Properties predicted by machine learning for materials that may not exist (not simulated directly)

We ran ML-r2SCAN with hybrid band edges on amorphous B0.9Al0.1O1.5 on SiGe3 (remark: a learned potential made the glass; this method failed a lab check) and found that its electron tunneling barrier is 4.39 eV. We ran ML-r2SCAN with hybrid band edges on the amorphous Lu$_{0.5}$Hf$_{0.5}$O$_{1.5}$N$_{0.17}$/InGaAs$_{2}$ interface (remark: a learned potential made the glass; this method failed a lab check) and found that its electron tunneling barrier is 2.70 eV. We ran ML-r2SCAN with hybrid band edges on the amorphous Al$_{0.5}$Sr$_{0.5}$O$_{0.76}$P$_{0.33}$/GaN interface (remark: a learned potential made the glass; this method failed a lab check) and found that its electron tunneling barrier is 1.49 eV. We ran ML-r2SCAN with hybrid band edges on the amorphous Hf$_{0.6}$Be$_{0.4}$O$_{1.6}$/GaN interface (remark: a learned potential made the glass; this method failed a lab check) and found that its electron tunneling barrier is 2.15 eV. We ran ML-r2SCAN with hybrid band edges on the amorphous ZnO/4H-SiC interface (remark: a learned potential made the glass; this method failed a lab check) and found that its electron tunneling barrier is -1.85 eV. When the amorphous Si$_{0.8}$Ti$_{0.2}$O$_{2}$/Ga$_{2}$AsSb interface is calculated with ML-r2SCAN with hybrid band edges (remark: a learned potential made the glass; this method failed a lab check), the electron tunneling barrier is 2.66 eV. We ran ML-r2SCAN with hybrid band edges on amorphous Zn0.8Be0.2O1 on GaN (remark: a learned potential made the glass; this method failed a lab check) and found that its electron tunneling barrier is -0.13 eV. When the amorphous B$_{0.8}$Ga$_{0.2}$S$_{1.5}$/GaN interface is calculated with ML-r2SCAN with hybrid band edges (remark: a learned potential made the glass; this method failed a lab check), the electron tunneling barrier is 2.29 eV.